Estimates, from a fitted model

# ML-estimated band gap [eV]; ML-estimated average atomic volume [Å^3]; ML-estimated thermal conductivity [W/(m K)]; ML-estimated Debye θ [K]
B4Ca2O10Sr2: 6.26, 12.21, 2.38, 460
Mg3Mo2S11Se: 2.01, 22.9, 2.09, 268
FeLi2S2: 1.70, 16.40, 2.89, 364
Rb0.3K0.7MgH3: 4.39, 13.78, 4.05, 473
HgIn2O4: 2.37, 13.67, 6.7, 296
Cd4GeTe6: 1.06, 32.1, 0.94, 160
Tl2OI6: 1.13, 36.2, 0.451, 99.5
Si0.11Ge0.89: 0.82, 22.3, 13.1, 378
Cl4ORb6: 3.61, 33.4, 0.77, 167
Ge7Na4O16: 4.66, 11.60, 4.80, 504
Ga0.9In0.1P: 2.24, 20.8, 23.9, 420
Mg0.4Mn0.6SiN2: 3.69, 10.74, 9.8, 753
Gd2NiO4: 3.54, 12.44, 2.97, 378
CdIr2S4: 1.39, 18.76, 7.5, 262
Ag0.25Li0.75InTe2: 1.27, 31.3, 1.38, 170
K10Cd15Ag2Sb2As12: 0.69, 27.3, 1.11, 200
RbCoO2 (C2/c): 1.29, 16.43, 4.90, 295
TlH2C2.91Si0.09S (#2): 2.40, 14.76, 1.68, 173
Ga1.77Fe0.23O3: 3.61, 10.51, 6.5, 561
CuN2Zr: 1.41, 11.96, 12.0, 462
FeReSe2Cl14: 1.98, 26.8, 0.99, 152
GdHg2InTe5: 0.93, 32.2, 0.52, 143
Na0.4Li1.6B4O7: 6.48, 9.41, 2.73, 591
La1.21Ti0.79O2.28N0.66: 2.54, 13.23, 2.19, 457
Ba2.9Ca0.1Bi2TeO9: 2.34, 16.33, 1.02, 305
InKS3Te2Y2: 1.92, 29.0, 1.29, 205
La2Pd0.25Pt0.75O4 (#139): 1.31, 14.92, 2.71, 350
SnS1.69Te0.31: 1.50, 24.6, 2.34, 210
NaPC0.2N1.8: 4.99, 12.33, 4.62, 583
Zn0.747In0.083Ge0.93Bi1.99Te5: 0.39, 30.5, 0.65, 161
Nd0.15La0.85GeTlSe4: 1.82, 28.3, 0.489, 173
Br6Cs4Hg: 3.80, 40.8, 0.343, 96.1